Machine-learning estimates:

Cs2LiI3 (space group R-3, No. 148)
functional: ML-r²SCAN+rVV10
enthalpy of formation: -1.6 eV/atom

LaTaHfRu (space group F-43m, No. 216)
functional: ML-r2SCAN
enthalpy of formation: 0.0 eV/atom

BaNa12Ga2Si3As2O19 (space group C2/m, No. 12)
functional: ML-r2SCAN
enthalpy of formation: -2.2 eV/atom

Ti2HfO6 (space group P42/mnm)
functional: ML-r2SCAN
enthalpy of formation: -3.4 eV/atom